Calculated results with some random noise added

With approximate HSE06, we obtain for Sn on Si's site next to interstitial Ni in diamond cubic Si (Fd-3m) an association energy (positive means attraction) for Sn_Si^{0} + Ni_i^{0} + h⁺ -> (Sn_Si–Ni_i)^{+} of 0.07 eV.